Estimated by a model fitted to DFT

- Fm-3m Ir2P(100) on Pm-3m RuAl(100): ML-estimated r2SCAN+rVV10 W_sep 5.4 J m⁻²
- Pd (111) on a CaSnO3 (001) (orthorhombic perovskite type) substrate: ML-estimated r2SCAN+rVV10 (remark: this method failed a lab check: a work of adhesion's change between two substrates) W_sep 1.6 J m⁻²